# Machine-learning estimates for known or invented materials

| Compound | Symmetry | Theory | Electron effective mass m* [m0] |
|---|---|---|---|
| CaMnF6 | R-3 | ML-r²SCAN | 7.6 |